formula & symmetry & functional & predicted VBM–CBM gap [eV] \\
\hline
TaNb$_{2}$Al & Cmmm & ML-r2SCAN & 0.00 \\
In$_{2}$Ni$_{4}$SnSi & Fmm2 & ML-r2SCAN & 0.00 \\